## LiYZn2S4 (P-3m1)
ML-DFT-HSE06 results
estimated band gap Eg: 3.0 eV

## CoMn2GeO4 (Cm)
ML-DFT-HSE06 results
ε_inf: 5.3